# Output of a DFT surrogate

Formula	Space group	Case	Method	Result
AgMn₂S₄	Fd-3m	-	ML-r²SCAN	crystal density 4.4 g/cm^3
YScRu₂	Fm-3m	-	ML-r²SCAN	interband imaginary permittivity ε″ at 1.5 eV 8
Sr3SnTe2SeO	P1	-	ML-r2SCAN+rVV10	bandgap pressure coefficient αP -62 meV/GPa
Ni₃IrSe₈	P-3m1	-	ML-r2SCAN+rVV10	cohesive energy of the solid 4.0 eV/atom
TlIn₄Al₅F₃₀	R3m	-	ML-r2SCAN+rVV10	stiffness matrix element C12 38 GPa
BaLu₂HgTe₄S₆	P2₁/c	-	ML-r2SCAN+rVV10	average phonon frequency 147 cm-1
Y2Ni3RhSi4	P-4m2	-	ML-r²SCAN	r.m.s. Fermi speed 5.1 ×10⁵ m/s
Ba₂GeSe₂F₂	P-4m2	-	ML-r2SCAN+rVV10	effective mass of holes in the a–b plane 0.9 mₑ
Cu2O3	Fdd2	-	ML-r²SCAN	vibrational Helmholtz free energy at 100 K 71 meV/atom
Ti₈PdAu₃	P4/mmm	-	ML-r²SCAN	minimum plasma frequency 2.5 eV
Sc₂UTiP₄	P2/m	-	ML-r²SCAN	stiffness matrix element C13 73 GPa
lithium thioindate (LiInS₂)	I-42d	(102) slab	ML-r²SCAN	directionally averaged tensile surface stress 0.1 N/m
MnInHfSe3	Cmcm	-	ML-r²SCAN	stiffness matrix element C33 91 GPa
LaNi5Sn4Pd2Rh2	I4mm	-	ML-r²SCAN	reflectivity for light of wavelength 450 nm 46 %
Zr4B2N	I41/acd	-	ML-r²SCAN	interband imaginary permittivity ε″ at 1 eV 29
MgIrCuGa	R-3m	-	ML-r²SCAN	DOS at the Fermi level 0.34 per eV per atom